Within ML-HSE06 + SOC, Ge$_{0.34375}$Si$_{0.65625}$/Al$_{0.9375}$Ga$_{0.0625}$As$_{0.375}$P$_{0.625}$, strained to Si$_{0.75}$Ge$_{0.25}$ (110) (remark: this method failed a lab check) is found to have a conduction band offset E$_{c}$(Al$_{0.9375}$Ga$_{0.0625}$As$_{0.375}$P$_{0.625}$) − E$_{c}$(Si$_{0.65625}$Ge$_{0.34375}$) of -0.04 eV.
Within ML-HSE06 + SOC, Al$_{0.125}$In$_{0.875}$As/Al$_{0.1875}$In$_{0.8125}$P, strained to InP (001) (remark: this method failed a lab check) is found to have a conduction band offset E$_{c}$(In$_{0.8125}$Al$_{0.1875}$P) − E$_{c}$(In$_{0.875}$Al$_{0.125}$As) of 0.54 eV.
In0.25Ga0.75N/Mg0.125Zn0.875O on AlN(0001) was studied in ML-HSE06 + SOC (remark: this method failed a lab check), where its conduction band offset E$_{c}$(Mg$_{0.125}$Zn$_{0.875}$O) − E$_{c}$(In$_{0.25}$Ga$_{0.75}$N) equals 0.50 eV.
GaAs/Ga$_{0.5625}$Al$_{0.4375}$As, strained to Al$_{0.875}$Ga$_{0.125}$As (001) was studied in ML-HSE06 + SOC (remark: this method failed a lab check), where its conduction band offset E$_{c}$(Al$_{0.4375}$Ga$_{0.5625}$As) − E$_{c}$(GaAs) equals 0.36 eV.
Within ML-HSE06 + SOC, AlP$_{0.375}$As$_{0.625}$/In$_{0.125}$Al$_{0.875}$As$_{0.25}$P$_{0.75}$, strained to GaAs (001) (remark: this method failed a lab check) is found to have a conduction band offset E$_{c}$(In$_{0.125}$Al$_{0.875}$As$_{0.25}$P$_{0.75}$) − E$_{c}$(AlAs$_{0.625}$P$_{0.375}$) of -0.06 eV.
In$_{0.1875}$Al$_{0.125}$Ga$_{0.6875}$As/In$_{0.5}$Al$_{0.125}$Ga$_{0.375}$As$_{0.6875}$P$_{0.3125}$, strained to GaAs (001) was studied in ML-HSE06 + SOC (remark: this method failed a lab check), where its conduction band offset E$_{c}$(In$_{0.5}$Al$_{0.125}$Ga$_{0.375}$As$_{0.6875}$P$_{0.3125}$) − E$_{c}$(In$_{0.1875}$Al$_{0.125}$Ga$_{0.6875}$As) equals -0.04 eV.
GaN/Al$_{0.9375}$In$_{0.0625}$N, strained to Mg$_{0.25}$Zn$_{0.75}$O (0001) was studied in ML-HSE06 + SOC (remark: this method failed a lab check), where its conduction band offset E$_{c}$(In$_{0.0625}$Al$_{0.9375}$N) − E$_{c}$(GaN) equals 0.97 eV.
Within ML-HSE06 + SOC, Ga$_{0.5}$In$_{0.5}$P/In$_{0.375}$Al$_{0.625}$As$_{0.25}$P$_{0.75}$, strained to InP (001) (remark: this method failed a lab check) is found to have a conduction band offset E$_{c}$(In$_{0.375}$Al$_{0.625}$As$_{0.25}$P$_{0.75}$) − E$_{c}$(In$_{0.5}$Ga$_{0.5}$P) of 0.13 eV.